compound  theory  remark  formation energy per atom [eV atom⁻¹]
amorphous 82.9WO$_{3}$·13.5ZnO·3.6Ta$_{2}$O$_{5}$  ML-r²SCAN+rVV10  a learned potential made the glass  -2.3
amorphous Ag37Se49S14  ML-r²SCAN+rVV10  a learned potential made the glass  0.0
amorphous Hf$_{72}$N$_{5}$H$_{23}$ (ρ = 2.151 g/cm³)  ML-r²SCAN+rVV10  a learned potential made the glass  -0.3
amorphous Hf$_{45}$C$_{12}$N$_{5}$H$_{38}$ (ρ = 2.156 g/cm³)  ML-r²SCAN+rVV10  a learned potential made the glass  -0.7